At the ML-r2SCAN+rVV10 with HSE06 band edges level, Pt(001) on HfGeO4(001) (scheelite structure) shows a Schottky barrier to the conduction band of 2.46 eV.

At the ML-r2SCAN+rVV10 with HSE06 band edges level, Ta(110) on top of CaWO4(001) shows a Schottky barrier to the conduction band of 1.18 eV.

According to ML-r2SCAN+rVV10 with HSE06 band edges, Ga(010) on top of CaF2(111) has a Schottky barrier to the conduction band of 3.90 eV.

At the ML-r2SCAN+rVV10 with HSE06 band edges level, CuAu(101) on top of β-gallia-type Al2O3(100) shows a Schottky barrier to the conduction band of 3.12 eV.

According to ML-r2SCAN+rVV10 with HSE06 band edges, Hf(0001) on top of quartz-type GeO2(0001) has a Schottky barrier to the conduction band of 0.84 eV.

According to ML-r2SCAN+rVV10 with HSE06 band edges, W(110) on top of BeO(11−20) has a Schottky barrier to the conduction band of 5.04 eV.

At the ML-r2SCAN+rVV10 with HSE06 band edges level, Ce(001) on Mg-ended KMgF3(001) (cubic perovskite structure) shows a Schottky barrier to the conduction band of 2.60 eV.

At the ML-r2SCAN+rVV10 with HSE06 band edges level, Cd(0001) on LiF(110) (rock salt structure) shows a Schottky barrier to the conduction band of 5.78 eV.

According to ML-r2SCAN+rVV10 with HSE06 band edges, Fe(110) on top of MgO(001) has a Schottky barrier to the conduction band of 3.21 eV.

At the ML-r2SCAN+rVV10 with HSE06 band edges level, Pt(111) on ZnO(10−10) (wurtzite structure) shows a Schottky barrier to the conduction band of 0.72 eV.

At the ML-r2SCAN+rVV10 with HSE06 band edges level, RuAl(110) on Ta2O5(110) (B-type pentoxide structure) shows a Schottky barrier to the conduction band of 1.63 eV.

At the ML-r2SCAN+rVV10 with HSE06 band edges level, Ca(001) on CuAlO2(01−12) (delafossite structure) shows a Schottky barrier to the conduction band of 1.08 eV.